Machine-learning estimates, not calculations

Within estimated HSE06, Pd interstitial in the +2 charge state in HfO2 in P21/c (monoclinic) is found to have a migration barrier of 3.74 eV.
Ga on interstitial sites in the +3 charge state in bixbyite In2O3 was studied in ML-r2SCAN, where its long-range migration barrier equals 1.06 eV.
Within ML-estimated r2SCAN, Cl migration by the vacancy mechanism in CaF2 in Fm-3m (fluorite-type, on F's site, paired with a vacancy of F, charge -1) is found to have a hopping barrier for long-range diffusion of 2.97 eV.
Within ML-predicted r2SCAN, the +1 state of Co_i in Sc2O3 in Ia-3 (bixbyite) is found to have a migration barrier of 1.34 eV.
Sr hopping via vacancies in ZrO2 in P42/nmc (tetragonal, on Zr's site, paired with a vacancy of Zr, charge -6) was studied in surrogate r2SCAN, where its energy barrier for diffusion (excluding formation) equals 3.12 eV.
Sn_Ta–V_Ta pair in WC-type TaN was studied in ML-estimated r2SCAN, where its hopping barrier for long-range diffusion equals 3.61 eV.
Within surrogate r2SCAN, Ca_Al bound to a nearest-neighbour Al vacancy in fcc Al is found to have a long-range migration barrier of 1.16 eV.
Pt on interstitial sites with charge +1 in zinc-blende ZnSe was studied in estimated r2SCAN, where its hopping barrier for long-range diffusion equals 0.36 eV.
P migration by the interstitial mechanism in Y2O3 in Ia-3 (bixbyite, charge -1) was studied in surrogate r2SCAN, where its migration energy equals 1.34 eV.
Ni migration by the vacancy mechanism in Al2O3 in C2/m (θ-phase, on Al's site, paired with a vacancy of Al, charge -2) was studied in ML-estimated r2SCAN, where its rate-limiting migration barrier equals 2.68 eV.
The 0 state of Pd on interstitial sites in BAs in F-43m (zinc-blende) was studied in surrogate HSE06, where its kinetic barrier to long-range diffusion equals 1.04 eV.
Lu_C + V_C complex [+1] in SiC in P63mc (4H) was studied in ML-predicted HSE06, where its kinetic barrier to long-range diffusion equals 6.06 eV.